Machine-learning estimates, not calculations

According to ML-estimated HSE06, a complex of an extra Cr atom between lattice sites and substitutional Nb on the Hf site at nearest-neighbour separation in monoclinic HfO2 (P21/c) has a binding energy with pair and constituents neutral of 0.51 eV. According to ML-estimated HSE06, a Ga vacancy beside Sr in place of one In atom in In0.5Ga0.5As, with In and Ga in alternate (001) planes (the real alloy is mostly random) has a binding energy in the neutral charge state of 0.55 eV. According to ML-estimated HSE06, an extra Na atom between lattice sites adjacent to N on the Si sublattice in Si-I has a neutral binding energy of 1.38 eV. According to estimated HSE06, a complex of beryllium in place of one silicon atom and substitutional nitrogen on the silicon sublattice in 4H-SiC has a neutral-state association energy of 2.59 eV.